CaV$_{2}$P$_{2}$O$_{8}$ [#15] was studied in ML-HSE, where its estimated band gap equals 3.50 eV.